Estimates only: a machine-learned model predicted what each named method would give, and no value below is a calculation or measurement. Some random noise has been added.

The bulk-to-interface segregation energy for the Ga_Ge substitutional defect at the Ge(001) face beneath a layer of amorphous HfO2 (remark: an idealized interface; a learned potential made the glass), according to ML-r2SCAN, is -0.4 eV.
For C at a site normally held by Si where Hf2Au meets Si(110) (remark: an idealized interface), the ML-r2SCAN interface segregation energy (lowest-energy interface site minus semiconductor bulk site) is -1.9 eV.
Question: For the ZrNi2Ga/Ge(110) heterointerface hosting the Al_Ge substitutional defect (remark: an idealized interface), what is the dopant segregation energy in ML-r2SCAN? Answer: -1.6 eV.
Within the ML-r2SCAN approximation, the interface segregation energy for Al at a site normally held by Ge located at the Ge(001)/YGe boundary (remark: an idealized interface) takes the value -0.9 eV.
The ML-r2SCAN result for the solute segregation energy (energy with the dopant at its preferred interface site less that with it in the semiconductor) of the W_i defect at the buried interface of Fe3Si-covered Si(111) (remark: an idealized interface) is about -3.0 eV.
